Surrogate-model predictions

ML-predicted r2SCAN+rVV10 gives MgMoN2(0001) covered by LaInO3(110) a work of separation of 2.7 J/m². ML-predicted r2SCAN+rVV10 predicts that W5Si3(101) covered by Nb3Te4(10-10) has a work of separation of 2.1 J/m². ML-predicted r2SCAN+rVV10 gives Pm-3m CuAu3(100) on Pm-3m PrHg(110) a work of separation of 2.6 J/m². ML-predicted r2SCAN+rVV10 gives Fd-3m HfW2(111) on Cmc21 Si2N2O(100) (remark: this method failed a lab check: work of separation) a work of separation of 4 J/m². ML-predicted r2SCAN+rVV10 gives WC(11-20) covered by VIr3(100) a work of separation of 5.6 J/m². ML-predicted r2SCAN+rVV10 predicts that OsP2(010) covered by K3P(10-10) has a work of separation of 0.8 J/m². ML-predicted r2SCAN+rVV10 gives Pd4Se(100) covered by TaNi3(001) a work of separation of 4 J/m². ML-predicted r2SCAN+rVV10 predicts that Sc2S3(001) covered by CaMg2As2(0001) has a work of separation of 0.8 J/m². ML-predicted r2SCAN+rVV10 predicts that KInTe2(110) covered by Ag2O3(110) has a work of separation of 1.7 J/m². ML-predicted r2SCAN+rVV10 predicts that Ba2BiSbO6(01-12) covered by Os(10-10) (remark: this method failed a lab check: work of separation) has a work of separation of 1.3 J/m². ML-predicted r2SCAN+rVV10 predicts that NdZn(100) covered by HfMo2(100) has a work of separation of 3.9 J/m². ML-predicted r2SCAN+rVV10 predicts that Cu2SiSe3(010) covered by KErTe2(10-14) has a work of separation of 0.5 J/m². ML-predicted r2SCAN+rVV10 gives HgF2(110) covered by Ni2In3(01-11) (remark: this method failed a lab check: work of separation) a work of separation of 2 J/m². ML-predicted r2SCAN+rVV10 gives CsCuO(110) covered by ZrPtGe(101) (remark: this method failed a lab check: work of separation) a work of separation of 0.6 J/m². ML-predicted r2SCAN+rVV10 predicts that BaCl2(001) covered by Sr3Ti2O7(001) has a work of separation of 0.6 J/m². ML-predicted r2SCAN+rVV10 predicts that I4/mcm Cr5B3(001) on Fm-3m CaO(100) (remark: this method failed a lab check: work of separation) has a work of separation of 1.4 J/m². ML-predicted r2SCAN+rVV10 gives R-3m NaYS2(10-14) on P4/nmm NdOCl(001) a work of separation of 0.7 J/m². ML-predicted r2SCAN+rVV10 predicts that Pd(111) covered by IrGe(001) has a work of separation of 3.4 J/m². ML-predicted r2SCAN+rVV10 gives Nb4N5(100) covered by Ti4O5(001) a work of separation of 2.4 J/m². ML-predicted r2SCAN+rVV10 predicts that YAg(110) covered by TaO2(100) has a work of separation of 1.9 J/m². ML-predicted r2SCAN+rVV10 gives TiO2(101) (I4_1/amd) covered by TaVO5(101) a work of separation of 0.4 J/m². ML-predicted r2SCAN+rVV10 predicts that Ni5Ge3(110) covered by NbP(001) has a work of separation of 4 J/m². ML-predicted r2SCAN+rVV10 gives C2/m Pt3Si(11-1) on Fm-3m Ba2MgWO6(111) (remark: this method failed a lab check: work of separation) a work of separation of 1.4 J/m². ML-predicted r2SCAN+rVV10 predicts that Ag(001) on a HfO2(001) (tetragonal zirconia type) substrate (remark: this method failed a lab check: a work of adhesion's change between two substrates) has a work of separation of 0.7 J/m². ML-predicted r2SCAN+rVV10 gives GeAsSe(001) covered by Cu(110) (remark: this method failed a lab check: work of separation) a work of separation of 1.1 J/m². ML-predicted r2SCAN+rVV10 predicts that C2/m Ni3Sn4(100) on I41/a CaZnF4(001) (remark: this method failed a lab check: work of separation) has a work of separation of 0.7 J/m². ML-predicted r2SCAN+rVV10 gives Pt3Sn(111) on a fluorite-structured CdF2(111) substrate (remark: this method failed a lab check: a work of adhesion's change between two substrates) a work of separation of 0.7 J/m². ML-predicted r2SCAN+rVV10 gives Ca(110) covered by PrMg2(111) a work of separation of 1.3 J/m². ML-predicted r2SCAN+rVV10 predicts that Fm-3m LaS(100) on P6/mmm MgB2(10-10) has a work of separation of 2.1 J/m². ML-predicted r2SCAN+rVV10 predicts that R-3m Bi4Se3(0001) on P63/mmc VP(10-10) has a work of separation of 0.7 J/m². ML-predicted r2SCAN+rVV10 gives WSe2(0001) covered by CrSb(0001) (remark: this method failed a lab check: work of separation) a work of separation of 0.6 J/m². ML-predicted r2SCAN+rVV10 predicts that Al(001) on a rock salt-structured VC(001) substrate (remark: this method has passed no lab check, and failed one on pairs that react) has a work of separation of 1.8 J/m².